Surrogate-model predictions for real and hypothetical materials (not first-principles results).

Q: What does ML-r2SCAN+U give for Cs3FeF7 [Cc] (remark: without LO-TO splitting)?
A: The highest Γ-point phonon frequency is 587 cm^-1.

Task: estimate the ML-DFT (r2SCAN) result for the sodium zinc aluminum sulfide NaZnAlS3 [Cc, #9] (remark: without LO-TO splitting).
Answer: highest Γ-point phonon frequency 469 cm^-1

Task: estimate the ML-DFT (r2SCAN) result for the magnesium rhodium boride MgRh3B2 [P6/mmm, #191] (remark: without LO-TO splitting).
Answer: highest Γ-point phonon frequency 616 cm^-1

Q: What does ML-r2SCAN+rVV10 give for scandium(III) telluride [C2/m, #12] (remark: without LO-TO splitting)?
A: The highest Γ-point phonon frequency is 259 cm^-1.

Q: What does ML-r2SCAN+rVV10 give for MgHfBi intermetallic [P4/nmm, #129] (remark: without LO-TO splitting)?
A: The highest Γ-point phonon frequency is 239 cm^-1.

Q: What does ML-DFT (r2SCAN) give for Na3TiAl3P5 [P-3m1] (remark: without LO-TO splitting)?
A: The highest Γ-point phonon frequency is 444 cm^-1.

Q: What does ML-DFT (r2SCAN) give for sodium ditungstate [P-1, #2] (remark: without LO-TO splitting)?
A: The highest Γ-point phonon frequency is 975 cm^-1.

Q: What does ML-r2SCAN+U give for ClNpO4P [C2/m, #12] (remark: without LO-TO splitting)?
A: The highest Γ-point phonon frequency is 1134 cm^-1.

Task: estimate the ML-DFT (r2SCAN) result for the calcium tin sulfide Ca4SnS5 [Immm, #71] (remark: without LO-TO splitting).
Answer: highest Γ-point phonon frequency 273 cm^-1

Q: What does ML-DFT (r2SCAN) give for AgIn6Li2Se12Tl3 [I-4, #82] (remark: without LO-TO splitting)?
A: The highest Γ-point phonon frequency is 304 cm^-1.

Q: What does ML-DFT (r2SCAN) give for Mg2PdF8 [C2/m] (remark: without LO-TO splitting)?
A: The highest Γ-point phonon frequency is 643 cm^-1.

Q: What does ML-DFT (r2SCAN) give for the bismuth gallium telluride BiGa2Te4 [P4/nnc, #126] (remark: without LO-TO splitting)?
A: The highest Γ-point phonon frequency is 235 cm^-1.

Q: What does ML-DFT (r2SCAN) give for strontium nitride [Ia-3, #206] (remark: without LO-TO splitting)?
A: The highest Γ-point phonon frequency is 409 cm^-1.

Task: estimate the ML-hybrid DFT (HSE06) result for dicesium molybdate [Pnma, #62] (remark: without LO-TO splitting).
Answer: highest Γ-point phonon frequency 935 cm^-1

Task: estimate the ML-r2SCANh result for magnesium pyroarsenate [C2/m, #12] (remark: without LO-TO splitting).
Answer: highest Γ-point phonon frequency 1016 cm^-1

Q: What does ML-r2SCAN+U give for FeO6PbTe2 [C2/c, #15] (remark: without LO-TO splitting)?
A: The highest Γ-point phonon frequency is 739 cm^-1.

Q: What does ML-DFT (r2SCAN) give for the titanium ruthenium oxide TiRu7O16 [Immm, #71] (remark: without LO-TO splitting)?
A: The highest Γ-point phonon frequency is 727 cm^-1.

Q: What does ML-r2SCAN+rVV10 give for AsCs3K2Sb3 [R3m, #160] (remark: without LO-TO splitting)?
A: The highest Γ-point phonon frequency is 202 cm^-1.

Task: estimate the ML-DFT (r2SCAN) result for the potassium niobium oxide K4Nb9O16 [Fmm2, #42] (remark: without LO-TO splitting).
Answer: highest Γ-point phonon frequency 712 cm^-1

Q: What does ML-DFT (r2SCAN) give for the calcium magnesium carbide CaMgC3 [P2_1/m, #11] (remark: without LO-TO splitting)?
A: The highest Γ-point phonon frequency is 1628 cm^-1.

Q: What does ML-DFT (r2SCAN) give for the rubidium zirconium arsenide Rb2ZrAs2 [P-4m2, #115] (remark: without LO-TO splitting)?
A: The highest Γ-point phonon frequency is 254 cm^-1.

Q: What does ML-DFT (r2SCAN) give for ordered Na0.5Li0.5ZnGaSi3S3 [C2/m, #12] (remark: without LO-TO splitting)?
A: The highest Γ-point phonon frequency is 514 cm^-1.

Q: What does ML-DFT (r2SCAN) give for Ba15Sn15Pd2 intermetallic [P6_3/mmc, #194] (remark: without LO-TO splitting)?
A: The highest Γ-point phonon frequency is 174 cm^-1.

Q: What does ML-DFT (r2SCAN) give for Al2CN [P-3m1, #164] (remark: without LO-TO splitting)?
A: The highest Γ-point phonon frequency is 967 cm^-1.

Task: estimate the ML-r2SCAN+rVV10 result for C16H14O7 [P-1, #2] (remark: without LO-TO splitting).
Answer: highest Γ-point phonon frequency 3302 cm^-1

Q: What does ML-DFT (r2SCAN) give for the sodium gadolinium chromium sulfide NaGdCr4S8 [Pmn2_1, #31] (remark: without LO-TO splitting)?
A: The highest Γ-point phonon frequency is 391 cm^-1.

Task: estimate the ML-r2SCAN+U result for FeO11SiV3 [P6_3, #173] (remark: without LO-TO splitting).
Answer: highest Γ-point phonon frequency 1092 cm^-1

Task: estimate the ML-r2SCANh result for the lead cadmium oxide PbCd6O8 [Fm-3m, #225] (remark: without LO-TO splitting).
Answer: highest Γ-point phonon frequency 510 cm^-1

Task: estimate the ML-DFT (r2SCAN) result for Mg2C2N3H2Br2 [C2/c] (remark: without LO-TO splitting).
Answer: highest Γ-point phonon frequency 3448 cm^-1

Task: estimate the ML-r2SCAN+rVV10 result for Bi2SeTe2 [R-3m, #166] (remark: without LO-TO splitting).
Answer: highest Γ-point phonon frequency 158 cm^-1

Q: What does ML-r2SCAN+rVV10 give for AsSe2 [P2_1, #4] (remark: without LO-TO splitting)?
A: The highest Γ-point phonon frequency is 291 cm^-1.

Task: estimate the ML-DFT (r2SCAN) result for Al3HgO24Sb8 [P-1, #2] (remark: without LO-TO splitting).
Answer: highest Γ-point phonon frequency 813 cm^-1